{"compound": "BaAu3GaS4", "space_group": "No. 58", "system": "(103)-oriented surface, from the bulk band edges", "method": "ML-hybrid DFT (HSE06)", "ionization potential [eV]": 5.9}
{"compound": "Ca2SiAl2", "space_group": "No. 15", "system": "(100)-oriented surface", "method": "ML-DFT (r2SCAN)", "workfunction [eV]": 2.9}
{"compound": "Y2RhCuGa4", "space_group": "No. 38", "method": "ML-DFT (r2SCAN)", "shear modulus [GPa]": 55}
{"compound": "La2MgNiO6", "space_group": "R-3", "method": "ML-r2SCAN+U", "remark": "without LO-TO splitting", "highest Γ-point phonon frequency [cm-1]": 699}
{"compound": "RbNa5Bi2", "space_group": "No. 71", "method": "ML-hybrid DFT (HSE06)", "predicted energy band gap [eV]": 0.1}
{"compound": "CsDySe2", "space_group": "R-3m", "system": "at 300 K", "method": "ML-r2SCAN+rVV10", "isotope-pure lattice thermal conductivity (LTC) [W/(m K)]": 3.0}
{"compound": "Zr", "space_group": "P63/mmc", "system": "dilute Mn solute", "method": "ML-DFT (r2SCAN)", "solution energy relative to the elemental solute [eV]": 0.4}
{"compound": "C13H9NO6", "space_group": "No. 2", "system": "(211)-oriented surface", "method": "ML-DFT (r2SCAN)", "surface formation energy [J m⁻²]": 0.1}
{"compound": "HfTi3CN3", "space_group": "No. 160", "method": "ML-DFT (r2SCAN)", "ΔHf [eV/atom]": -1.7}
{"compound": "Ca2AsSO6", "space_group": "No. 14", "system": "(100)-oriented surface", "method": "ML-DFT (r2SCAN)", "surface formation energy [J m⁻²]": 0.4}
{"compound": "Cs2Ce2(SeO3)3F2", "space_group": "No. 8", "system": "O self-interstitial (O_i)", "method": "ML-r2SCAN with HSE06 band edges", "remark": "further charges may be stable", "E(+1/0) - E_VBM [eV]": 0.9}
{"compound": "K2B6P6Se19", "space_group": "No. 65", "system": "Se antisite on the P site (Se_P)", "method": "ML-hybrid DFT (HSE06)", "remark": "further charges may be stable", "E(+1/0) - E_VBM [eV]": 1.1}
{"compound": "Rb4SrCl6", "space_group": "No. 167", "method": "ML-r2SCAN+rVV10", "predicted energy band gap [eV]": 5.6}
{"compound": "rhombohedral BaTiO3(11-20)/orthorhombic Bi2TeO6(110)", "method": "ML-r2SCAN+rVV10 with HSE06 band edges", "VBM of BaTiO3 relative to Bi2TeO6 [eV]": 0.0}
{"compound": "HfAl9Ga7Ni14S40", "space_group": "No. 3", "method": "ML-r2SCAN and r2SCAN+rVV10", "low-frequency dielectric constant": 10}
{"compound": "V2Y3", "space_group": "No. 166", "system": "(11-20)-oriented surface", "method": "ML-DFT (r2SCAN)", "surface formation energy [J m⁻²]": 1.1}
{"compound": "amorphous Si74B19Zn7 oxynitride with 71% N", "method": "ML-r2SCAN with HSE06's shift", "remark": "a learned potential made the glass; this method failed a lab check", "predicted Tauc gap [eV]": 4.5}
{"compound": "Cd2ZnSiTe3S", "space_group": "No. 8", "system": "F at the Te position (F_Te)", "method": "an ML model of the study of a defect (r2SCAN, against HSE06's band edges)", "remark": "further charges may be stable", "ΔEf of the defect at midgap under optimal growth conditions for its formation [eV]": 1.3}
{"compound": "Ag15AuHg3In5", "space_group": "No. 12", "system": "(010)-oriented surface", "method": "ML-DFT (r2SCAN)", "workfunction [eV]": 4.3}
{"compound": "fluorite-type CeO2(111)/Cu(111) interface", "method": "ML-r2SCAN+rVV10", "remark": "this method failed a lab check", "reversible work per unit area to separate the interface into two free surfaces [J m⁻²]": 1.3}
{"compound": "interface of MgS with Si on Si0.9375Ge0.0625(001)", "method": "ML-HSE06+SOC", "remark": "this method failed a lab check", "VBM of MgS relative to Si [eV]": -2.0}
{"compound": "(OF2)(PF5)", "space_group": "No. 2", "method": "ML-r2SCAN+rVV10", "effective mass of electrons [m₀]": 15}
{"compound": "K3RbAc4Si4Se16", "space_group": "Imm2", "method": "ML-r2SCAN+rVV10", "effective mass of electrons [m₀]": 1.0}
{"compound": "antimony (Sb)", "space_group": "No. 225", "system": "dilute Fe solute", "method": "ML-DFT (r2SCAN)", "solution energy relative to the elemental solute [eV]": 1.1}
{"compound": "Ag2MgGeTe4", "space_group": "I-4", "method": "ML-DFT (r2SCAN)", "ΔHf [eV/atom]": -0.3}
{"compound": "Na2La2SnPo4", "space_group": "P1", "method": "ML-hybrid DFT (HSE06)", "predicted energy band gap [eV]": 1.0}
{"compound": "BeNiSc4O8", "space_group": "No. 217", "method": "ML-r2SCAN+U", "bulk modulus K [GPa]": 174}
{"compound": "a-ZrO2 with a Sb3Al metal gate", "method": "ML-DFT (r2SCAN)", "remark": "a learned potential made the glass; this method failed a lab check", "metal gate effective work function [eV]": 3.9}
{"compound": "ZrFe2As", "space_group": "No. 225", "system": "(210)-oriented surface", "method": "ML-DFT (r2SCAN)", "workfunction [eV]": 3.7}
{"compound": "Be on Ga2AsSb(001)", "method": "ML-DFT (r2SCAN)", "interface energy E_int [J m⁻²]": 1.5}
{"compound": "thorium disulfide (ThS2)", "space_group": "No. 14", "method": "ML-hybrid DFT (HSE06)", "optical dielectric constant": 7.7}
{"compound": "gold pentafluoride (AuF5)", "space_group": "No. 57", "method": "ML-r2SCAN+U+rVV10 and HSE06", "optical dielectric constant": 2.9}